Within ML-DFT-r2SCAN, LaIr2B2N [I4/mmm, No. 139] (remark: without LO-TO splitting) is found to have a highest optical phonon frequency at Γ of 1070 cm-1.

Within ML-r2SCAN+rVV10, GaPO4(01−12) covered by CuPd(110) (remark: this method failed a lab check) is found to have an ideal work of separation (W_sep) of 0.9 J/m^2.

Within ML-r2SCAN+rVV10, amorphous silver-antimony-tellurium (15 at.% Ag, 15 at.% Sb and 70 at.% Te) (remark: a learned potential made the glass) is found to have a mass density ρm of 6.4 g/cm³.

CaZr2O2N2 [Cmmm] was studied in ML-DFT-HSE06, where its predicted band gap equals 2.3 eV.

Within ML-r2SCAN+rVV10, tetragonal ZnCN2(110) covered by cubic RhSi(100) (remark: this method failed a lab check) is found to have a separation work of 0.8 J/m^2.

tetragonal MnO2(100)/cubic BaZrO3(100), lattice match 2 was studied in ML-r2SCAN+rVV10 with HSE06 band edges, where its valence-band edge of MnO2 above that of BaZrO3 equals -0.3 eV.

Within ML-HSE06 + SOC, the ZnTe0.5625Se0.4375/In0.25Al0.25Ga0.5As0.5Sb0.5 heterojunction grown on InP(110) (remark: this method failed a lab check) is found to have a conduction-band edge of In0.25Al0.25Ga0.5As0.5Sb0.5 above that of ZnSe0.4375Te0.5625 of -0.2 eV.

amorphous SiO2/HfO2 with an oxide layer of 50% Ge and 50% Li was studied in ML-DFT-r2SCAN (remark: a learned potential made the glass; this method failed a lab check; the HfO2 is largely crystalline), where its threshold voltage shift equals -0.55 V.

Within ML-DFT-r2SCAN, Mg13Al2O16 [C2/m, No. 12] is found to have a bulk modulus K of 168 GPa.

Within ML-DFT-r2SCAN, Ni5Rh6Zn [Cmmm, No. 65] is found to have a predicted band gap of 0.0 eV.

Within ML-r2SCAN+U, Na2CuVF7 [Pnma, No. 62] is found to have an effective hole mass of 9 m_e.

Within ML-RPBE, the (10-1) surface of Zr2PtCu [P21/m] is found to have a DFT-RPBE CO adsorption energy of -1.6 eV.